# Output of a DFT surrogate for possibly hypothetical materials

Within ML-r²SCAN, Ti3Fe2Al [P4/mmm] is found to have a maximum plasma frequency of 3.61 eV. SnCoS2 [Pmc21] was studied in ML-r²SCAN+rVV10 shifted to the HSE06 gap, where its coefficient of direct absorption for 589 nm light equals 22.1 per μm. Within ML-r²SCAN, Ga$_{2}$Ba$_{5}$ [Ibam] is found to have a bare Drude plasma energy of 1.01 eV. Within ML-r²SCAN+rVV10, amorphous Zn43Bi30Al21Si6 oxide (remark: a learned potential made the glass) is found to have an average cation coordination number of 4.42.